1. interface between ZrRuSi and Ge(001): ML-r²SCAN with HSE06 band edges (remark: this method failed a lab check) n-type barrier height 0.46 eV